Machine-learning estimates, not calculations

At the surrogate r2SCAN+rVV10 level, Ni3Sn4(001) on CsF(100) (remark: this method failed a lab check: work of separation) shows an ideal work of separation of 0.29 J m-2.
According to surrogate r2SCAN+rVV10, Fm-3m Ir(110) on P63/mmc Ru2B3(10-12) has an ideal work of separation of 4.79 J m-2.
At the surrogate r2SCAN+rVV10 level, Hf2Si(101) on LaCu2(10-11) shows an ideal work of separation of 2.71 J m-2.
At the surrogate r2SCAN+rVV10 level, P4/mmm TaRu(110) on I4/mmm Ba2ZnN2(101) (remark: this method failed a lab check: work of separation) shows an ideal work of separation of 2.26 J m-2.